Formula  Theory  Remark  n-type Schottky barrier [eV]
Cmcm TaB(010) on P4/mmm TlAlF4(001)  ML-r²SCAN+rVV10 with HSE06 band edges  this method failed a lab check  1.4
Pm-3m SrHg(110) on Fd-3m Si(100)  ML-r²SCAN+rVV10 with HSE06 band edges  this method failed a lab check  0.5
Cmcm TaB(010) on R-3c IrF3(0001)  ML-r²SCAN+rVV10 with HSE06 band edges  this method failed a lab check  1.7
P-6m2 WN(10-10) on I41/amd GdVO4(100)  ML-r²SCAN+rVV10 with HSE06 band edges  this method failed a lab check; 4f levels left out  0.6
P-3m1 Ta2C(10-10) on Fm-3m MgO(100)  ML-r²SCAN+rVV10 with HSE06 band edges  this method failed a lab check  2.2
SrMg₂As₂(0001) (P3̄m1) covered by Ti₃AlC(100) (Pm3̄m)  ML-r²SCAN+rVV10 with HSE06 band edges  this method failed a lab check  0.4
Pmmn Ag3Sn(001) on Cc Cu2SnS3(010)  ML-r²SCAN+rVV10 with HSE06 band edges  this method failed a lab check  0.0
InS(010) (Pnnm) covered by Mo₂C(101) (Pbcn), fit 2  ML-r²SCAN+rVV10 with HSE06 band edges  this method failed a lab check  0.8
Fm-3m Pt(100) on R-3 SbI3(0001)  ML-r²SCAN+rVV10 with HSE06 band edges  this method failed a lab check  0.8
Ba₃TiS₅(001) (I4/mcm) covered by Pd₃Te₂(010) (Cmcm)  ML-r²SCAN+rVV10 with HSE06 band edges  this method failed a lab check  1.1
Sr₂Nb₂O₇(010) (Cmc2₁) covered by Pt₃Ge(112) (I4/mcm)  ML-r²SCAN+rVV10 with HSE06 band edges  this method failed a lab check  0.4
MgO₂H₂(0001) (P3̄m1) covered by Ta₂AlC(0001) (P6₃/mmc)  ML-r²SCAN+rVV10 with HSE06 band edges  this method failed a lab check  3.5
LaYO₃(100) (Pnma) covered by Ag₂F(101̄0) (P3̄m1), fit 2  ML-r²SCAN+rVV10 with HSE06 band edges  this method failed a lab check  4.4
Bi₂OS₂(001) (P4/nmm) covered by TiSi₂(111) (Fddd)  ML-r²SCAN+rVV10 with HSE06 band edges  this method failed a lab check  -0.3
SiO₂(101) (P4₁2₁2) covered by Ag(110) (Fm3̄m), fit 2  ML-r²SCAN+rVV10 with HSE06 band edges  this method failed a lab check  3.3
Pm-3m YZn(100) on F-43m BP(111)B  ML-r²SCAN+rVV10 with HSE06 band edges  this method failed a lab check  0.9
Fm-3m Pt(100) on F-43m TiPtGe(100)  ML-r²SCAN+rVV10 with HSE06 band edges  this method failed a lab check  1.2
P63/mmc Tb(10-11) on Fm-3m Na2Te(111)  ML-r²SCAN+rVV10 with HSE06 band edges  this method failed a lab check; 4f levels left out  0.0
BN(0001) (P6₃/mmc) covered by SrAg₅(0001) (P6/mmm)  ML-r²SCAN+rVV10 with HSE06 band edges  this method failed a lab check  1.8
CoF₂(110) (P4₂/mnm) covered by W(110) (Im3̄m)  ML-r²SCAN+rVV10 with HSE06 band edges  this method failed a lab check  2.7
CaF₂(111) (Fm3̄m) covered by CoGe(100) (C2/m)  ML-r²SCAN+rVV10 with HSE06 band edges  this method failed a lab check  3.6
NaCl(100) (Fm3̄m) covered by IrGe(001) (Pnma)  ML-r²SCAN+rVV10 with HSE06 band edges  this method failed a lab check  2.9
SrIn₂P₂(0001) (P6₃/mmc) covered by Zr₅Si₃(101̄0) (P6₃/mcm)  ML-r²SCAN+rVV10 with HSE06 band edges  this method failed a lab check  0.9
Fm-3m NdSb(100) on F-43m InAs(100)  ML-r²SCAN+rVV10 with HSE06 band edges  this method failed a lab check; 4f levels left out  -0.1
Fm-3m Pt(100) on P3121 GeO2(10-11)  ML-r²SCAN+rVV10 with HSE06 band edges  this method failed a lab check  1.8
LiF(100) (Fm3̄m) covered by PtAl(100) (P2₁3)  ML-r²SCAN+rVV10 with HSE06 band edges  this method failed a lab check  5.1
SrCO₃(100) (Pnma) covered by Pd₂Si(101̄0) (P6̄2m)  ML-r²SCAN+rVV10 with HSE06 band edges  this method failed a lab check  2.8
NaF(100) (Fm3̄m) covered by MoO₂(101) (P4₂/mnm)  ML-r²SCAN+rVV10 with HSE06 band edges  this method failed a lab check  2.4
Ta₂O₅(100) (C2/c) covered by Na(110) (Im3̄m)  ML-r²SCAN+rVV10 with HSE06 band edges  this method failed a lab check  0.2
ZrO₂(110) (P2₁/c) covered by TiGe₂(111) (Fddd)  ML-r²SCAN+rVV10 with HSE06 band edges  this method failed a lab check  1.6
PrScO₃(100) (Pnma) covered by Pt₂Si(100) (I4/mmm)  ML-r²SCAN+rVV10 with HSE06 band edges  this method failed a lab check; 4f levels left out  2.7
Fm-3m Ag(110) on C2/m AlNbO4(001)  ML-r²SCAN+rVV10 with HSE06 band edges  this method failed a lab check  0.5